Estimates, from a fitted model

Columns: ML-estimated energy gap [eV]; ML-estimated Debye temperature θ_D [kelvin]
Al0.97Ga0.03N | 5.98, 941
SiS2O6 | 6.77, 389
Na3Sm2Pd3Sb3S15 | 1.18, 240
Cs2TiP1.8Cr0.2O8 | 2.72, 341
Ca2ZnTe4Cl2O10 | 3.92, 266
magnesium metaphosphate (MgP2O6) | 8.50, 616
Ga2SeO | 2.42, 243
ordered Cs0.5K1.5BiCl5 | 3.08, 160
Fe(GeP)3 | 0.78, 469
RbDyZnS3 | 3.27, 237
MgGeO0.1N1.9 | 4.00, 663
KCa4Ga3Al2Se12 | 2.78, 219
Nd0.03Ho0.97BO3 | 6.84, 511
AgIn2Se3Cl | 1.71, 156
Ag2TiWO6 | 2.78, 258
Ba2TaErO6 | 4.46, 425
Li2FeGe3O8 | 2.96, 507
Dy2SeBP4 | 1.12, 310
CsSnPdF5 | 2.80, 206
BiOCl0.2Br0.8 | 2.77, 174
Co0.96Mg0.04O | 3.02, 510
NbAgAs2S6 | 1.44, 231
BiOCl0.15Br0.85 | 2.75, 172
Zn2GaBr | 1.88, 209